compound, theory, remark, W_sep [J/m2]
P63/mmc Nb2GaC(0001) with a R-3m Bi4Te3(10-14) overlayer, ML-r2SCAN+rVV10, this method failed a lab check, 2.79
Fm-3m Th(100) with a Fm-3m NaBr(110) overlayer, ML-r2SCAN+rVV10, this method failed a lab check, 0.65
P-43m Cu3NbS4(110) with a Fm-3m Rh2P(110) overlayer, ML-r2SCAN+rVV10, this method failed a lab check, 1.44
Pm-3m BaSnO3(100) with a Fddd SrN6(001) overlayer, ML-r2SCAN+rVV10, this method failed a lab check, 0.84
"Pm-3m BaSnO3(110) with a P-3m1 SrMg2N2(0001) overlayer, coincidence cell 4", ML-r2SCAN+rVV10, this method failed a lab check, 1.23
I4/m Nb5Se4(110) with a P63/mmc Hf(10-10) overlayer, ML-r2SCAN+rVV10, this method failed a lab check, 2.49
Fm-3m LaH2(110) with a R-3m Sb2Te3(0001) overlayer, ML-r2SCAN+rVV10, this method failed a lab check, 1.27
P-3m1 CaI2(0001) with a Cmcm BaZnOS(001) overlayer, ML-r2SCAN+rVV10, this method failed a lab check, 0.24